ZrN deposited on GaN(0001) was studied in ML-r²SCAN with HSE06 band edges (remark: this method failed a lab check), where its E_c − E_F at the interface equals 1.0 eV.
Nb3Os deposited on Si(100), with As segregation was studied in ML-r²SCAN with HSE06 band edges (remark: this method failed a lab check), where its E_c − E_F at the interface equals 0.3 eV.
Within ML-r²SCAN with HSE06 band edges, Ni2B deposited on diamond(100) (remark: this method failed a lab check) is found to have an E_c − E_F at the interface of 4.5 eV.
Within ML-r²SCAN with HSE06 band edges, Nb2AlC on BAs(110) (remark: this method failed a lab check) is found to have an E_c − E_F at the interface of 1.4 eV.
Within ML-r²SCAN with HSE06 band edges, NbAu2 deposited on GaP(100) (remark: this method failed a lab check) is found to have an E_c − E_F at the interface of 1.2 eV.
HfGa3 deposited on β-Ga2O3(010) was studied in ML-r²SCAN with HSE06 band edges (remark: this method failed a lab check), where its E_c − E_F at the interface equals 0.2 eV.
MgB2 deposited on Ga2AsSb(110) was studied in ML-r²SCAN with HSE06 band edges (remark: this method failed a lab check), where its E_c − E_F at the interface equals 0.1 eV.
Ti2AlC deposited on InAs(110) was studied in ML-r²SCAN with HSE06 band edges (remark: this method failed a lab check), where its E_c − E_F at the interface equals -0.6 eV.
TiAl3 on H-terminated diamond(001) was studied in ML-r²SCAN with HSE06 band edges (remark: this method failed a lab check), where its E_c − E_F at the interface equals 4.9 eV.
PdAs2 deposited on AlP(001) was studied in ML-r²SCAN with HSE06 band edges (remark: this method failed a lab check), where its E_c − E_F at the interface equals 0.9 eV.
Ca5Au2 deposited on ZnTe(110) was studied in ML-r²SCAN with HSE06 band edges (remark: this method failed a lab check), where its E_c − E_F at the interface equals 0.5 eV.
NbO on CdS(0001) was studied in ML-r²SCAN with HSE06 band edges (remark: this method failed a lab check), where its E_c − E_F at the interface equals -0.1 eV.